All results below come from a machine-learned surrogate that estimates what the named method would give; none is a calculation or measurement. Some random noise has been added.

The pairing energy (isolated neutral defects minus neutral pair, positive if bound) that ML-HSE06 assigns to In substituting for Ge in the first coordination shell of a vacancy on the Si sublattice in SiGe is 1.9 eV.
Applied to a defect pair in Si (Fd-3m) with substitutional Pd next to O on the Si sublattice, ML-HSE06 gives the defect-pair binding energy (all species neutral, positive for attraction) as 2.5 eV.
If you need the binding energy (separated minus paired, all defects neutral) for Fe occupying one Si site next to one Cu atom in an interstitial position in SiGe (F-43m), ML-HSE06 gives about 1.8 eV.
Method: ML-HSE06; property: interstitial trapping energy (energy before capture minus energy after, neutral charge states throughout); structure: an interstitial H atom held at a dopant-vacancy complex of composition C2V in germanium; value: 2.9 eV.
The vacancy-dopant cluster binding energy (amount by which the neutral cluster lies below all its isolated neutral parts) for the vacancy-dopant cluster PCV in germanium, according to ML-HSE06, is 1.31 eV.
This section concerns one Be atom in place of a host Si atom and the B interstitial side by side in SiGe, ordered as zinc blende (the real alloy is random), whose defect binding energy (pair and separate parts all uncharged, positive means bound) in ML-HSE06 is 1.8 eV.
Here the defect-defect binding energy for substitutional Nb on the Si site next to the F_i defect in silicon (remark: all defects neutral) is given by ML-HSE06 as 2.10 eV.
